Learned estimates of DFT results for possibly hypothetical materials:

| Compound | Space group | Method | Hole eff. mass [m₀] |
|---|---|---|---|
| As2 Hg1 Se5 Zn7 | Pnma, no. 62 | ML-r2SCAN+rVV10 | 0.54 |
| C10H26Co3N4O20P4 | P-1, no. 2 | ML-r2SCAN+U | 20.7 |